Surrogate-model predictions for known or invented materials (not simulated directly)

## MgGeO3 (Cmcm), S on O's site, in the growth that favours it most
ML-r2SCAN with HSE06 band edges results
remark: further charges may be stable
formation energy with Fermi level in mid gap: 3.1 eV

## triclinic Ti5Pb5W2S2O16 (P-1), tungsten interstitial, in the growth environment that most promotes this defect
ML-r2SCAN with HSE06 band edges results
remark: further charges may be stable
formation energy with Fermi level in mid gap: 3.8 eV

## monoclinic bismuth telluride (C2/m), thallium-on-bismuth substitution, in the growth environment that most promotes this defect
ML-r2SCAN+rVV10 with HSE06 band edges results
remark: further charges may be stable
formation energy with Fermi level in mid gap: 0.4 eV

## orthorhombic Ce2Al2B2S9 (Cmc2_1), missing sulfur atom, in the growth environment that most promotes this defect
ML-r2SCAN+rVV10 with HSE06 band edges results
remark: further charges may be stable
formation energy with Fermi level in mid gap: 2.4 eV

## BiSb3Te6 (Cm), interstitial H, in the growth that favours it most
ML-r2SCAN+rVV10 with HSE06 band edges results
remark: further charges may be stable
formation energy with Fermi level in mid gap: 1.6 eV

## BaCaSi (Pnma), interstitial H
an ML model of the study of a defect (r2SCAN, against HSE06's band edges) results
remark: further charges may be stable
defect's formation energy in mid-gap, under the growth that favours it: 0.4 eV

## tetragonal calcium zirconate (P4mm), chlorine-on-oxygen substitution
an ML model of the study of a defect (r2SCAN, against HSE06's band edges) results
remark: further charges may be stable
defect's formation energy in mid-gap, under the growth that favours it: -0.1 eV

## orthorhombic calcium hafnium sulfide (Pnma), platinum-on-sulfur substitution, in the growth environment that most promotes this defect
ML-r2SCAN with HSE06 band edges results
remark: further charges may be stable
formation energy with Fermi level in mid gap: 2.3 eV